Estimated by a model fitted to DFT

According to surrogate HSE, a complex of fluorine substituting for oxygen and tellurium substituting for oxygen in sinoite (Si₂N₂O) (remark: shallow levels aren't counted) has a (1+/1-) CTL above the VBM of 3.73 eV. At the surrogate HSE level, a complex of gallium substituting for aluminum and manganese in an interstitial position in w-AlN (remark: shallow levels aren't counted) shows a (1+/0) CTL above the VBM of 3.25 eV.